Please note that all values here are machine-learned estimates of the indicated method's results, not actual calculations or measurements. Some random noise has been added.

The ML-r2SCAN+rVV10 result for the interfacial work of separation (both surfaces relaxed, impurity retained by the one that binds it more strongly) of the Be(0001)/Mo-ended MoB2(0001) (rhombohedral MoB2 structure) boundary decorated with N at 11.2 atoms per nm² (remark: this method has passed no lab check, and failed one on pairs that react) is 3.13 J/m².
Question: For a single Mg atom replacing Ge where Zr3Au meets Ge(001) (remark: an idealized interface), what is the dopant segregation energy (best interface site relative to the semiconductor interior, negative if the interface is preferred) in ML-r2SCAN? Answer: about -2.2 eV.
The relaxed interfacial work of separation for the Rh(001)-on-LaPO4(010) (monazite structure) interface carrying N at a coverage of 0.17 ML (remark: this method failed a lab check: a work of adhesion's change between two substrates), according to ML-r2SCAN+rVV10, is 0.7 J/m².
Turning to spinel-type MgAl2O4(001) covered first with 6.1e14 H atoms per square centimetre and then with Sc(0001) (remark: not checked against measurements), the ML-r2SCAN relaxed separation work amounts to about 0.7 J/m2.
Entry for rutile GeO2 containing substitutional H on the O site and an interstitial Hf atom as nearest neighbours: ML-HSE06 neutral complex binding energy = 1.1 eV.
For the work of adhesion (energy per area to part the interface into relaxed surfaces, leaving the impurity where the energy is lower) for Pt(001) in contact with rutile-type IrO2(100) across an interface containing 1 ML of Cl (remark: not checked against measurements), the ML-r2SCAN value is 1.4 J/m2.
For the Sb(0001)-on-Si-ended W5Si3-type W5Si3(110) interface carrying Cl at a coverage of 1.12 ML (remark: this method has passed no lab check, and failed one on pairs that react), ML-r2SCAN+rVV10 gives the work of separation as 0.50 J/m².
Q: What is the ML-r2SCAN segregation energy for the Ti5Si3/SiGe(001) interface with an interstitial Ru atom (remark: an idealized interface)? A: -3.9 eV.
We report the ML-HSE06 binding energy (cost of moving the two defects far apart, all species neutral) for Ge substituting for Ce immediately neighbouring one Sb atom in place of a host Ce atom in CeO2 as 1.1 eV.
Note that the ML-r2SCAN interfacial segregation energy for Ge at a site normally held by Si at the interface between amorphous Nb2O5 and Si(001) (remark: an idealized interface; a learned potential made the glass) is -0.01 eV.
